Estimates, from a fitted model

Columns: ML-estimated Debye θ [K]; ML-estimated bulk modulus [gigapascals]; ML-estimated formation enthalpy [eV atom⁻¹]
Sr$_2$NiGe$_3$, 273 56 -0.56
MoTe0.3Se1.7, 247 47.6 -0.69
Sr$_2$ZnTe$_{0.26}$W$_{0.74}$O$_6$, 368 143 -2.61
V$_{0.55}$Ta$_{0.45}$, 276 183 -0.07
Te$_{13}$Ce, 153 27.2 -0.25
NbTe$_{0.61}$S$_{1.39}$, 226 49.5 -1.01
Mo$_{0.81}$Re$_{0.19}$, 422 287 -0.01
Ba$_2$Sn (P6$_3$mc, hexagonal), 145 21.7 -0.67
LuV$_4$P$_2$, 447 164 -0.86
Zr3Sb, 213 102 -0.63
Sr(NiSb)$_2$, 233 62 -0.58
Ba$_7$Al$_4$As$_9$, 230 41.3 -1.12
CaTiCo11, 397 147 -0.08
LaSn$_2$Ir$_3$, 287 158 -0.59
EuPdSn$_3$, 192 61 -0.66
Mo$_{1.98}$Nb$_{0.02}$S$_3$, 383 107 -0.85
Ca$_{0.69}$LaSr$_{0.31}$MnO$_4$, 443 129 -3.07
La$_2$SeOTe$_4$, 187 48.8 -1.64
NaFeSb, 239 42.6 -0.25
BiMnFe$_{0.96}$Cd$_{0.04}$O$_6$ (P$\bar{3}$1c, trigonal), 428 167 -1.45
La0.3Ce0.7Co2P2, 453 134 -1.03
SmO$_3$, 374 116 -2.44
BSbTe, 255 43.3 0.04
Fe$_{0.42}$Co$_{0.58}$As$_2$S$_4$, 261 35.1 -0.31
La$_{0.5}$Y$_{0.5}$MnGe, 304 75 -0.68
Pt$_{1.25}$Ru$_{0.75}$, 360 289 0.01
Sr$_2$ZnP$_2$, 314 52 -1.04
BaSnPd$_2$, 183 55 -0.74
Ru8Si21, 575 179 -0.37
SrPt$_{1.08}$Zn$_{0.92}$, 208 74 -0.69
Ni6Pr6C, 198 72 -0.33
Sr2DyIrB6, 473 131 -0.56